Machine-learning estimates, not calculations

RbHoS2(10-14) deposited on PbTe(111) | ML-estimated r2SCAN+rVV10 | W_sep 0.44 J m⁻²
ScB2(10-11) deposited on Ca2SnO4(010) | ML-estimated r2SCAN+rVV10 (remark: this method failed a lab check: work of separation) | W_sep 2.64 J m⁻²
ScRh3(100) deposited on CaZrO3(010) | ML-estimated r2SCAN+rVV10 (remark: this method failed a lab check: work of separation) | W_sep 2.26 J m⁻²
B-ended MgB2(10−14)–Zn(0001) interface | ML-estimated r2SCAN+rVV10 (remark: this method has passed no lab check, and failed one on pairs that react) | W_sep 1.42 J m⁻²
Sr2Ru3O10(100) deposited on Al(100) | ML-estimated r2SCAN+rVV10 | W_sep 3 J m⁻²
NdOCl(001) deposited on ZnGeAs2(100) | ML-estimated r2SCAN+rVV10 | W_sep 0.41 J m⁻²
NaBr(100) deposited on SrHfO3(101) | ML-estimated r2SCAN+rVV10 | W_sep 1 J m⁻²
CoGa(110) deposited on KLaTe2(10-14) | ML-estimated r2SCAN+rVV10 (remark: this method failed a lab check: work of separation) | W_sep 0.81 J m⁻²
TiSi2(001) [Fddd] deposited on LuPd(110) | ML-estimated r2SCAN+rVV10 | W_sep 2.7 J m⁻²
Cu(110) deposited on Pt2B(10-10) | ML-estimated r2SCAN+rVV10 | W_sep 3.06 J m⁻²
Ti2InN(0001) deposited on La4Ti3O12(0001) | ML-estimated r2SCAN+rVV10 (remark: this method failed a lab check: work of separation) | W_sep 1.93 J m⁻²
Ta-ended Ta2B(001)–Ni(001) interface | ML-estimated r2SCAN+rVV10 (remark: this method has passed no lab check, and failed one on pairs that react) | W_sep 5.44 J m⁻²
PbZrO3(001) deposited on rhombohedral CuAlO2(01-12) | ML-estimated r2SCAN+rVV10 | W_sep 1.82 J m⁻²
Pd2Si(11-21) deposited on V(110) | ML-estimated r2SCAN+rVV10 | W_sep 4.35 J m⁻²
Mg(0001) deposited on Ti2C(111) | ML-estimated r2SCAN+rVV10 | W_sep 2.98 J m⁻²
Cmcm TiSi2(021) on I-42d CuInSe2(101) | ML-estimated r2SCAN+rVV10 (remark: this method failed a lab check: work of separation) | W_sep 1.24 J m⁻²
R-3m AgScO2(0001) on R-3m RbSmS2(0001) | ML-estimated r2SCAN+rVV10 | W_sep 1.13 J m⁻²
Fm-3m Ac(111) on R-3m Ge4As2Te7(0001) | ML-estimated r2SCAN+rVV10 (remark: this method failed a lab check: work of separation) | W_sep 1.69 J m⁻²
Pm-3m NbIr3(111) on Fm-3m Pt(100) | ML-estimated r2SCAN+rVV10 | W_sep 5.06 J m⁻²
SrSn2As2(0001) deposited on VB(111) | ML-estimated r2SCAN+rVV10 | W_sep 1.28 J m⁻²
WN(0001) deposited on Ni2In3(10-10) | ML-estimated r2SCAN+rVV10 | W_sep 3.9 J m⁻²
I4/mcm Zr2Ni(110) on P63/mmc AuSn(10-11) | ML-estimated r2SCAN+rVV10 | W_sep 3.3 J m⁻²
P4/mmm CuAu(110) on P63mc CdBr2(0001) | ML-estimated r2SCAN+rVV10 (remark: this method failed a lab check: work of separation) | W_sep 0.37 J m⁻²
Rb2S(111) deposited on BaTe3(101) | ML-estimated r2SCAN+rVV10 | W_sep 0.3 J m⁻²